These calculated values have been blurred a little, so none is exact

monoclinic ZrO2 (space group P21/c), Nb_Zr-F_i pair by approximate HSE06 (remark: Nb_Zr–F_i can rearrange into a lower defect; F_i can rearrange into a lower defect) -> fixed-charge binding energy (q = -1) -0.15 eV
HfSiO4 (space group I41/amd), complex of boron replacing a silicon atom and phosphorus replacing a silicon atom by approximate HSE06 (remark: some electrons of B_Si–P_Si(-4) may be the host's own; B_Si–P_Si(-4) may not be converged; some electrons of P_Si(-3) may be the host's own) -> binding energy of the pair in charge state -4 -0.45 eV
zinc-blende CdTe, Ag on the Cd site next to a Cl atom occupying a Te site by approximate HSE06 -> binding energy evaluated at mid-gap 0.33 eV
silicon, Au_Si-Ge_Si complex by approximate HSE06 -> binding energy (positive if they attract) (Au_Si(+1) + Ge_Si(0) → Au_Si–Ge_Si(+1)) -0.07 eV
HfZrO4 (space group Pc), single Y atom replacing Zr in the first coordination shell of substitutional Mg on the Hf site, an ordered alloy by approximate HSE06 (remark: the host may rearrange around Mg_Hf(0)) -> complex binding energy, Mg_Hf(0) + Y_Zr(-1) → Mg_Hf–Y_Zr(-1) 0.36 eV
polar orthorhombic HfO2, La in place of one Hf atom paired with N substituting for O by approximate HSE06 -> reaction energy gain for La_Hf(-1) + N_O(+2) → La_Hf–N_O(+1) 0.75 eV
β-Si3N4, Mg_Si substitutional defect immediately neighbouring the O interstitial by approximate HSE06 (remark: Mg_Si–O_i can rearrange into a lower defect; the host may rearrange around O_i(-2)) -> binding energy evaluated at mid-gap -0.04 eV
zircon (ZrSiO4), Y occupying one Zr site adjacent to substitutional N on the O site by approximate HSE06 -> neutral complex dissociation energy 1.59 eV
zinc-blende GaAs (space group F-43m), N occupying one As site directly beside the H interstitial by approximate HSE06 -> binding energy of the +1 complex 1.52 eV
4H-SiC, O at an interstitial site and an extra C atom between lattice sites on neighbouring sites by approximate HSE06 -> binding energy (positive if they attract) (Fermi level at mid-gap) 2.63 eV
zinc-blende SiGe (space group F-43m), vacant Si site in the first coordination shell of one As atom in place of a host Si atom, an ordered alloy by approximate HSE06 (remark: As_Si–v_Si(0) can rearrange into a lower defect) -> neutral-state association energy 0.86 eV
wurtzite AlN, S on the N sublattice as a nearest neighbour of Zr on the Al sublattice by approximate HSE06 -> binding energy of the complex formed via S_N(+1) + Zr_Al(+1) → S_N–Zr_Al(+2) -0.35 eV
diamond-cubic Ge, As_Ge-C_Ge pair by approximate HSE06 -> defect-pair binding energy for As_Ge(+1) + C_Ge(0) → As_Ge–C_Ge(+1) -0.2 eV
tetragonal SrTiO3, sodium replacing a strontium atom beside lanthanum on the strontium site by approximate HSE06 (remark: sensitive to the host's soft mode; the perfect host can distort, which the reference lacks) -> binding energy (positive if they attract) (Fermi level at the conduction band's bottom) -0.36 eV
zinc-blende ZnSe (space group F-43m), H_i-H_i pair by approximate HSE06 -> stabilization energy of the pair in H_i(-1) + H_i(+1) → H_i–H_i(0) 2.85 eV
α-Al2O3, complex of C on the O site and a Si_Al substitution by approximate HSE06 -> binding energy (positive if they attract) (C_O(+1) + Si_Al(+1) → C_O–Si_Al(+2)) 0.49 eV
alpha-CaF2, Na on Ca's site next to O on F's site by approximate HSE06 (remark: the host may rearrange around Na_Ca–O_F(0)) -> neutral complex dissociation energy 1.99 eV
h-BN (space group P63/mmc), C_N substitution beside a Be_B substitution by approximate HSE06 -> equilibrium binding energy at mid-gap -1.01 eV
alpha-SnO (space group P4/nmm), nearest-neighbor pair of Y in place of one Sn atom and K replacing a Sn atom by approximate HSE06 -> complex binding energy, K_Sn(-1) + Y_Sn(+1) → K_Sn–Y_Sn(0) 0.46 eV
zinc-blende InP (space group F-43m), complex of substitutional P on the In site and the Si_In substitutional defect at nearest-neighbour separation by approximate HSE06 -> binding energy for all-neutral constituents 0.41 eV
rutile GeO2, N at an O site paired with a missing O atom by approximate HSE06 -> neutral-state association energy 1.09 eV
wurtzite GaN (space group P63mc), B on Ga's site next to a vacancy of Ga by approximate HSE06 (remark: B_Ga–v_Ga can rearrange into a lower defect) -> binding energy (positive if they attract) (B_Ga(0) + v_Ga(-3) → B_Ga–v_Ga(-3)) 0.42 eV
zinc-blende GaSb, substitutional Ga on the Sb site as a nearest neighbour of one Si atom in place of a host Sb atom by approximate HSE06 -> fixed-charge binding energy for Ga_Sb(-2) + Si_Sb(-1) → Ga_Sb–Si_Sb(-3) -0.34 eV
wurtzite ZnO, one F atom in place of a host O atom in the first coordination shell of the Na_Zn substitutional defect by approximate HSE06 (remark: a level of Na_Zn may be missing) -> charge-conserving binding energy for F_O(+1) + Na_Zn(-1) → F_O–Na_Zn(0) 1.27 eV